A fitted model's guesses (not first-principles results):

ML-r²SCAN+rVV10 run on amorphous Si0.73Nb0.27O0.773N0.908 (remark: a learned potential made the glass) finished: density ρ = 3.54 g/cm3
ML-r²SCAN run on amorphous Fe81Pd19 (remark: a learned potential made the glass) finished: density ρ = 8.37 g/cm3
ML-r²SCAN+rVV10 run on amorphous 77.3ZnO·18.4In2O3·4.3Ga2O3 (remark: a learned potential made the glass) finished: density ρ = 6.03 g/cm3
ML-r²SCAN+rVV10 run on amorphous Hf76Zr19Si5 oxynitride with 77% N (remark: a learned potential made the glass) finished: density ρ = 9.10 g/cm3
ML-r²SCAN+rVV10 run on amorphous Ge36Sb23As41 (remark: a learned potential made the glass) finished: density ρ = 5.41 g/cm3
ML-r²SCAN+rVV10 run on amorphous Hf0.55Al0.45O1.403N0.248 (remark: a learned potential made the glass) finished: density ρ = 7.27 g/cm3
ML-r²SCAN+rVV10 run on amorphous Al49Si46Mo5 oxynitride with 14% N (remark: a learned potential made the glass) finished: density ρ = 2.94 g/cm3
ML-r²SCAN run on amorphous Al40W34B26 (remark: a learned potential made the glass) finished: density ρ = 9.45 g/cm3